Approximate values: calculated results with some random noise added.

The predicted hole barrier for diamond(110) covered by IrSn (remark: this method failed its lab check), using approximate r2SCAN with HSE06 band edges, is about 0.93 eV.
Approximate HSE06 energy relative to the main interface site (in place of As, in the fourth atomic layer of GaAs) for the Al0.25Ga0.75As/GaAs(001) heterojunction with an interfacial Te_As defect (1.56×10¹⁴ per cm²): -0.01 eV.
The table lists the approximate HSE06 segregation energy (from the interior of AlN) for the AlN/GaN(0001) heterojunction with an interfacial F interstitial (2.85×10¹⁴ per cm²) as 0.3 eV.
Checked the approximate r2SCAN segregation energy (from the interior of In0.5Al0.5P) for the In0.5Al0.5P/In0.5Ga0.5P(001) heterojunction with an interfacial Bi_P defect (1.55×10¹⁴ per cm²) and got -0.19 eV.
